These calculated values have been blurred a little, so none is exact.

This section concerns the Al0.25Ga0.75As/GaAs(001) heterostructure with an interfacial As atom replaced by Se (1.56 × 10¹⁴ atoms per square centimeter), whose bulk-to-interface segregation energy ΔE_seg (Al0.25Ga0.75As bulk reference) in approximate r²SCAN is 0.08 eV.
According to approximate HSE, the pairing energy ((Be_Si–F_C) (q = +1) from Be_Si (q = -2) + F_C (q = +3), > 0 is attractive) for Be on Si's site next to F on C's site in 4H-SiC (P63mc) equals about 4.77 eV.
The approximate r²SCAN functional places the binding energy of the solute-vacancy pair (positive when bound) for Mn migration by the vacancy mechanism in Cu (Fm-3m, fcc, on Cu's site, paired with a vacancy of Cu) at about 0.12 eV.
Our approximate HSE estimate of the bulk-to-interface segregation energy ΔE_seg (Al0.25Ga0.75As bulk reference) for silicon sitting on aluminum or gallium sites where the Al0.25Ga0.75As layer meets the underlying GaAs(001) (1.56 × 10¹⁴ atoms per square centimeter) is about -0.03 eV.
For migration of the He interstitial in fcc Pt (Fm-3m, cubic), the 3D migration energy barrier E_m expected from approximate r²SCAN is 0.2 eV.
Based on approximate r2SCAN (VASP, relaxed), the change in electron barrier height (ΔΦ_B,n) for substitutional As on the Ge site coordinated by 6 Ti and 1 Ge (site 8) in an amorphous Ti0.50(Si,Ge)0.50 contact layer on Si0.5Ge0.5 (sample 9) is estimated at -0.10 eV.
The upper bound to the energy barrier for migration in three dimensions that approximate r²SCAN assigns to migration of the vanadium interstitial in monoclinic HfO2 (P21/c, monoclinic, doubly positive, unpaired electrons: 3) is 2.80 eV.
The value we adopt for the approximate HSE migration barrier in the (0 0 1) plane of migration of the Sb interstitial in rhombohedral LiTaO3 (R3c, rhombohedral, triply positive) is about 3.9 eV.
Our approximate r²SCAN estimate of the 3D migration energy barrier E_m for Cl migration by the interstitial mechanism in TiO2 (P42/mnm, rutile, charge -1) (remark: r2SCAN's barrier changed by +0.42 eV from the smaller supercell to the larger, so it may not be converged in the cell's size; In r2SCAN another form that isn't compact lies up to 0.5 eV below the one that the barrier counts from) is about 1.8 eV.
With approximate PBE0, the pairing energy ((C_O–Ge_Si) (q = 0) from C_O (q = 0) + Ge_Si (q = 0), > 0 is attractive) for substitutional C on the O site next to substitutional Ge on the Si site in alpha-quartz SiO2 (remark: C_O–Ge_Si can rearrange into a lower defect) is 0.84 eV.
Approximate HSE predicts the pairing energy (neutral pair from neutral constituents, > 0 is attractive) for substitutional Ge on the Al site next to substitutional Si on the Al site in 2H-AlN to be about 2.6 eV.
For substitutional As on the Si site next to substitutional As on the Si site in 4H-SiC (P63mc, hexagonal) (remark: a level of As_Si–As_Si(0) may be missing), we find the approximate HSE pairing energy (n-type limit, E_F = E_c, > 0 is attractive) to be about -0.27 eV.
According to approximate HSE06+SOC, the conduction band offset of Hg0.375Zn0.125Cd0.5S0.5Se0.5 with respect to Hg0.5625Zn0.4375S0.6875Te0.3125 for the Hg0.5625Zn0.4375S0.6875Te0.3125/Hg0.375Zn0.125Cd0.5S0.5Se0.5 interface, (001) orientation, at the in-plane lattice constant of InP equals -0.3 eV.
Approximate r2SCAN+rVV10 unrelaxed interfacial cleavage energy for the Nb(110)/1L-phosphorene contact (remark: the sheet didn't stay whole): about 5.29 J m-2.
[approximate HSE] The change in the band offsets of In0.25Ga0.75N relative to GaN for boron sitting on gallium or indium sites where the In0.25Ga0.75N layer meets the underlying GaN(0001) (2.85 × 10¹⁴ atoms per square centimeter) is about -0.1 eV.
Applied to migration of the Co interstitial in rock salt MgO (Fm-3m, cubic, singly positive, unpaired electrons: 2), approximate HSE gives the 3D migration energy barrier E_m as 0.41 eV.
Here the valence band offset of Al0.6875Ga0.3125As with respect to ZnSe for the AlxGa1−xAs (x = 0.6875)/ZnSe interface, (110) orientation, at the in-plane lattice constant of Ge is given by approximate HSE06+SOC as 0.88 eV.
We consider the InxGa1−xP (x = 0.625)/InxAl1−xP (x = 0.5) interface, (001) orientation, at the in-plane lattice constant of GaAs, for which the approximate HSE06+SOC valence band offset of In0.625Ga0.375P with respect to In0.5Al0.5P is 0.0 eV.
